Approximate values from a learned model for possibly hypothetical materials (not calculations)

## Ca3V on amorphous HfO2
ML-r²SCAN results
remark: a learned potential made the glass; this method failed a lab check
effective work function: 3.3 eV

## Al2O3–IrBe interface
ML-r²SCAN results
remark: a learned potential made the glass; this method failed a lab check
effective work function: 4.4 eV

## SiO2–V3Bi interface
ML-r²SCAN results
remark: a learned potential made the glass; this method failed a lab check
effective work function: 4.2 eV

## HfSiO4–Lu3Zn interface
ML-r²SCAN results
remark: a learned potential made the glass; this method failed a lab check
effective work function: 3.7 eV